Note: every value here is a machine-learned estimate of the named method's result; none was calculated or measured. Some random noise has been added.

Density functional theory with surrogate r2SCAN puts the dopant segregation energy for one Te atom in place of a host Si atom at the interface of SiGe(100) with an overlayer of RhSi (remark: an idealized interface) at -2.3 eV.
The surrogate r2SCAN number for the bulk-to-interface segregation energy of a single In atom replacing Si at the boundary between Si(111) and a film of Sb (remark: an idealized interface) is -0.7 eV.
Surrogate r2SCAN puts the segregation energy (negative when the best interface site is more stable than a site inside the semiconductor) for Nb0.9Ti0.1O2.45 on SiGe(100) with a single Nb interstitial at the interface (remark: an idealized interface; a learned potential made the glass) at -2.5 eV.
The surrogate r2SCAN prediction for the segregation energy (negative when the best interface site is more stable than a site inside the semiconductor) of the ErSi/Ge(110) heterointerface hosting Ga substituting for Ge (remark: an idealized interface) is -0.4 eV.
